Formula; Symmetry; Case; Theory; Remark; Result
Si0.38Zn0.36B0.26Ox glass; -; -; ML-r2SCAN+rVV10; a learned potential made the glass; Young's modulus 59 GPa
Yb2Au3In5; P-42m; -; ML-r²SCAN; -; formation energy per atom -0.57 eV/atom
gallium tin sulfide Ga2SnS; I-42d; -; ML-HSE06+D3; -; predicted bandgap energy 0.92 eV
nickel niobium silicide Ni2NbSi; Fm-3m; -; ML-r²SCAN; -; K0 224 GPa
amorphous Zr10Te75Se15; -; -; ML-r2SCAN+rVV10; a learned potential made the glass; mass density (ρ) 5.47 g/cm³
C; P63/mmc; As at infinite dilution; ML-r2SCAN+rVV10; -; enthalpy of solution from the pure element 6.08 eV
bismuth aluminum zirconium boron oxynitride glass (Bi0.63Al0.25Zr0.07B0.05O0.784N0.501); -; -; ML-r2SCAN+rVV10; a learned potential made the glass; mass density (ρ) 6.89 g/cm³
β-(Al0.75In0.25)2O3–β-AlIn0.25Ga0.75O3 heterointerface, pseudomorphic on β-Al1.5Ga0.5O3(010); -; -; an ML model of a dielectric-dependent hybrid + spin-orbit coupling; this method failed a lab check; valence band step from β-AlIn0.25Ga0.75O3 to β-Al1.5In0.5O3 -0.12 eV
L12 NbIr3(110)/rhombohedral RbHoS2(11-20); -; -; ML-r2SCAN+rVV10; this method failed a lab check; interface separation energy 1.96 J m⁻²
magnesium nitride MgN2; R-3m; -; ML-r²SCAN; -; electrical resistivity at 300 K 38.7 μΩ·cm
Rb4GeTe5As2S6; P-1; -; ML-r2SCAN+rVV10; without LO-TO splitting; highest phonon wavenumber at q = 0 (without LO–TO splitting) 410 1/cm
Nb3Pb on AlAs(001); -; -; ML-r2SCAN with HSE06 band edges; this method failed a lab check; Schottky barrier height for electrons 0.83 eV
SeS7; P1; at T = 300 K; ML-r2SCAN+rVV10; -; phonon thermal conductivity of the isotopically pure crystal 1.10 W/(m K)
Fm-3m CeO2(110) on Fd-3m Si(110); -; -; ML-r2SCAN+rVV10 with HSE06 band edges; -; valence band step from Si to CeO2 -2.30 eV
Zr0.39Si0.27Hf0.22Ga0.12Ox glass; -; -; ML-r2SCAN+rVV10; a learned potential made the glass; mass density (ρ) 5.41 g/cm³
FeCo3Ag2 intermetallic; P4/mmm; -; ML-r²SCAN; -; K0 147 GPa
Al0.58La0.29Ta0.13Ox glass; -; -; ML-r²SCAN; a learned potential made the glass; static dielectric constant 14.9
scandium gallium nitride ScGa2N3; Pmn21; (100) facet, from the bulk band edges; ML-HSE; -; VBM depth below vacuum 5.48 eV
VOBr2 (001); Immm; from the bulk band edges; ML-r2SCAN+U; -; VBM depth below vacuum 6.48 eV
InGa7Se20; Cm; (24-1) surface, from the bulk band edges; ML-r²SCAN; -; VBM depth below vacuum 5.52 eV
InP–Al0.75Ga0.25As0.625Sb0.375 heterointerface, pseudomorphic on GaAs(001); -; -; ML-HSE06 + spin-orbit coupling; this method failed a lab check; conduction band step from InP to Al0.75Ga0.25As0.625Sb0.375 0.37 eV
CaZn7O8; Pnna; -; ML-HSE; -; optical permittivity ε_opt 3.65
Sn2H4BiO6P; P2/c; -; ML-r2SCAN+rVV10; -; predicted bandgap energy 2.85 eV
calcium tin sulfide Ca2SnS4; P-1; temperature: 300; ML-r2SCAN+rVV10; -; direction-averaged phonon thermal conductivity of the isotopically pure crystal at 300 K from the Boltzmann transport equation with r2SCAN 2.55 W/(m K)
RbKSnSi3As6; C2/c; -; ML-r²SCAN; -; high-frequency dielectric constant ε∞ (r2SCAN) 8.5
La5Co2Al2 intermetallic; Pbam; -; ML-r²SCAN; -; predicted bandgap energy 0.00 eV
SiGe(001) covered by Ni3Sb; -; -; ML-r²SCAN; -; energy per unit interface area 0.08 J m⁻²
Zn3Ge2O7; Cmc21; -; ML-r²SCAN; -; mh* 3.8 m_e
Sr4Zn3IrO8; P3m1; (0001) surface; ML-RPBE; -; DFT-RPBE adsorption energy E_ads of O 1.29 eV
magnesium cobalt aluminum oxide Mg8CoAl15O32; R-3m; -; ML-r2SCAN and HSE06; -; total (electronic + ionic) dielectric constant 7.8
ScZn intermetallic; P4/mmm; -; ML-r²SCAN; -; predicted bandgap energy 0.00 eV
Si0.48Mg0.45Y0.07Ox glass; -; -; ML-r2SCAN+rVV10; a learned potential made the glass; Young's modulus 98 GPa